Estimates for ideal, clean interfaces

ML-estimated r2SCAN+rVV10 predicts that Ir(110) [Fm-3m] on top of Sr3SnO(100) [Pm-3m] has a work of separation of 2.98 J/m².
ML-estimated r2SCAN+rVV10 predicts that LaS(100) [Fm-3m] on top of MoSe2(0001) [P63/mmc] (remark: this method failed a lab check: work of separation) has a work of separation of 0.84 J/m².
ML-estimated r2SCAN+rVV10 gives P-3m1 SrZn2P2(10-11) on P3121 Se(10-10) a work of separation of 0.45 J/m².
ML-estimated r2SCAN+rVV10 predicts that Cmcm ZrSi(001) on I4/mcm Ta5Si3(110) has a work of separation of 4.29 J/m².
ML-estimated r2SCAN+rVV10 gives Ti2AlN(10-10) [P63/mmc] on top of Si3N4(11-20) [P63/m] (remark: this method failed a lab check: work of separation) a work of separation of 3.39 J/m².
ML-estimated r2SCAN+rVV10 predicts that Ag2O3(110) [Fdd2] on top of Sb2TeSe2(0001) [R3m] has a work of separation of 1.42 J/m².
ML-estimated r2SCAN+rVV10 gives Co2MnSi(110) [Fm-3m] on top of Zr2Si(001) [I4/mcm] a work of separation of 3.84 J/m².
ML-estimated r2SCAN+rVV10 predicts that Be(0001) on VB(101) (CrB structure) (remark: this method has passed no lab check, and failed one on pairs that react) has a work of separation of 3.64 J/m².
ML-estimated r2SCAN+rVV10 predicts that TmMg(100) [Pm-3m] on top of Yb(110) [Fm-3m] has a work of separation of 1.87 J/m².
ML-estimated r2SCAN+rVV10 gives P-3m1 PtSe2(0001) on Cmcm ZrSi(111) a work of separation of 1.08 J/m².
ML-estimated r2SCAN+rVV10 predicts that LaOF(001) [P4/nmm] on top of MgO(100) [Fm-3m] has a work of separation of 0.92 J/m².
ML-estimated r2SCAN+rVV10 predicts that BaNiF6(11-20) [R-3m] on top of BAsO4(100) [I-4] has a work of separation of 0.09 J/m².
ML-estimated r2SCAN+rVV10 predicts that I4/mmm ZrAl3(101) on Pm-3m TlBr(110) (remark: this method failed a lab check: work of separation) has a work of separation of 0.88 J/m².
ML-estimated r2SCAN+rVV10 gives NbFeSb(110) [F-43m] on top of ZnV2O6(001) [C2/m] a work of separation of 1.39 J/m².
ML-estimated r2SCAN+rVV10 gives I4/mmm In(110) on Pbcn V2C(111) a work of separation of 2.55 J/m².
ML-estimated r2SCAN+rVV10 gives the RuAl(110)/YAlO3(010) (orthorhombic perovskite structure) interface (remark: this method failed a lab check: a work of adhesion's change between two substrates) a work of separation of 2.36 J/m².
ML-estimated r2SCAN+rVV10 gives Ni(100) [Fm-3m] on top of Ge(100) [Fd-3m] (remark: this method failed a lab check: work of separation) a work of separation of 3.04 J/m².
ML-estimated r2SCAN+rVV10 gives Ti(10-11) [P63/mmc] on top of Nb3Ge(100) [Pm-3n] a work of separation of 4.32 J/m².
ML-estimated r2SCAN+rVV10 gives Im-3m Fe(110) on P4/nmm Bi2OS2(001) (remark: this method failed a lab check: work of separation) a work of separation of 2.23 J/m².
ML-estimated r2SCAN+rVV10 gives FeRh(110) [Pm-3m] on top of Na(110) [Im-3m] a work of separation of 1.37 J/m².
ML-estimated r2SCAN+rVV10 gives Cmcm Zr3AlN(021) on Fm-3m TiC(100) a work of separation of 3.45 J/m².
ML-estimated r2SCAN+rVV10 gives Mn5Ge3(10-10) [P63/mcm] on top of BeSiN2(010) [Pna21] (remark: this method failed a lab check: work of separation) a work of separation of 1.83 J/m².
ML-estimated r2SCAN+rVV10 predicts that ScSb(100) [Fm-3m] on top of Al(100) [Fm-3m] has a work of separation of 1.19 J/m².
ML-estimated r2SCAN+rVV10 predicts that Hf(10-11) [P63/mmc] on top of Gd2BiO2(101) [I4/mmm] has a work of separation of 2.77 J/m².